Surrogate-model predictions

monoclinic Ga2O3, complex formed by interstitial beryllium and iron substituting for gallium (Be_i–Fe_Ga) by ML-estimated HSE -> binding energy (positive if they attract) (Fe_Ga(0) + Be_i(+2) → Fe_Ga–Be_i(+2)) 0.01 eV
C (space group Fd-3m), interstitial C next to interstitial O by ML-HSE (remark: shallow levels aren't counted) -> transition level above valence band (+1/0) 1.23 eV